Output of a DFT surrogate for materials that may not exist.

ML-r²SCAN+rVV10 run on InVO4(011) [Cmcm] on AgInO2(01-12) [R-3m] (remark: this method failed a lab check) finished: work of separation per unit area = 0.97 J/m²
ML-r²SCAN+rVV10 run on Sr2TiO4(110) [I4/mmm] on LaRh2(110) [Fd-3m], coincidence cell 2 (remark: this method failed a lab check) finished: work of separation per unit area = 1.85 J/m²
ML-r²SCAN+rVV10 run on F-43m GaP(110) on Fm-3m TiN(100) (remark: this method failed a lab check) finished: work of separation per unit area = 0.83 J/m²
ML-r²SCAN+rVV10 run on Fm-3m SrF2(110) on P4/nmm PrOI(001) (remark: this method failed a lab check) finished: work of separation per unit area = 0.22 J/m²
ML-r²SCAN+rVV10 run on Ni2Si(101) [Pnma] on BaMgF4(010) [Cmc21], coincidence cell 2 (remark: this method failed a lab check) finished: work of separation per unit area = 0.47 J/m²
ML-r²SCAN+rVV10 run on Ni2B(211) [I4/mcm] on YF3(101) [Pnma] (remark: this method failed a lab check) finished: work of separation per unit area = 0.65 J/m²
ML-r²SCAN+rVV10 run on Ni3P(110) [I-4] on TiSi(210) [Pnma] (remark: this method failed a lab check) finished: work of separation per unit area = 2.86 J/m²
ML-r²SCAN+rVV10 run on TaN(100) [Fm-3m] on HfZrO4(001) [P21] [ferroelectric hafnia (100)] (remark: this method failed a lab check) finished: work of separation per unit area = 2.47 J/m²
ML-r²SCAN+rVV10 run on SrMg2Bi2(0001) [P-3m1] on SnO2(110) [P42/mnm] (remark: this method failed a lab check) finished: work of separation per unit area = 1.37 J/m²
ML-r²SCAN+rVV10 run on SrS(100) [Fm-3m] on MgSiAs2(001) [I-42d] (remark: this method failed a lab check) finished: work of separation per unit area = 0.57 J/m²
ML-r²SCAN+rVV10 run on P-3m1 Sb2Te(0001) on Ia-3 La2O3(110) (remark: this method failed a lab check) finished: work of separation per unit area = 0.43 J/m²
ML-r²SCAN+rVV10 run on P-3m1 HfSe2(0001) on Pbcn MgTe2O5(010), fit 2 (remark: this method failed a lab check) finished: work of separation per unit area = 0.24 J/m²
ML-r²SCAN+rVV10 run on Pd7Se4(100) [P21212] on ZrAl3(001) [I4/mmm] (remark: this method failed a lab check) finished: work of separation per unit area = 3.48 J/m²
ML-r²SCAN+rVV10 run on MgF2(101) [P42/mnm] on CaCN2(01-12) [R-3m] (remark: this method failed a lab check) finished: work of separation per unit area = 0.80 J/m²
ML-r²SCAN+rVV10 run on TiN(100) [Fm-3m] on V2O5(001) [P21/m] (remark: this method failed a lab check) finished: work of separation per unit area = 1.98 J/m²
ML-r²SCAN+rVV10 run on CoGe(001) [C2/m] on La2O2S(0001) [P-3m1] (remark: this method failed a lab check) finished: work of separation per unit area = 1.58 J/m²
ML-r²SCAN+rVV10 run on F-43m BP(110) on P63/mmc NiSb(10-10) (remark: this method failed a lab check) finished: work of separation per unit area = 1.30 J/m²
ML-r²SCAN+rVV10 run on InAs(110) [F-43m] on Ba2PdF6(100) [Cmce] (remark: this method failed a lab check) finished: work of separation per unit area = 0.82 J/m²
ML-r²SCAN+rVV10 run on LaTaO4(001) [P21/c] on CaS(100) [Fm-3m] (remark: this method failed a lab check) finished: work of separation per unit area = 0.83 J/m²
ML-r²SCAN+rVV10 run on GaS(0001) [P63/mmc] on InBi(001) [P4/nmm], coincidence cell 2 (remark: this method failed a lab check) finished: work of separation per unit area = 0.24 J/m²
ML-r²SCAN+rVV10 run on Ta(110) [Im-3m] on NiSi2(111) [Fm-3m] (remark: this method failed a lab check) finished: work of separation per unit area = 3.80 J/m²
ML-r²SCAN+rVV10 run on Ti2GaN(0001) [P63/mmc] on TaAs(001) [I41md], coincidence cell 2 (remark: this method failed a lab check) finished: work of separation per unit area = 5.30 J/m²
ML-r²SCAN+rVV10 run on KN3(112) [I4/mcm] on InGaP2(100) [P-4m2] [zincblende (110)] (remark: this method failed a lab check) finished: work of separation per unit area = 0.51 J/m²
ML-r²SCAN+rVV10 run on Mg2PN3(100) [Cmc21] on Bi12SiO20(100) [I23] (remark: this method failed a lab check) finished: work of separation per unit area = 1.45 J/m²